Estimates, from a fitted model

# ML-estimated electronic dielectric constant of DyNbS4: 7.6
# ML-estimated electronic dielectric constant of BaCr2S4: 7.0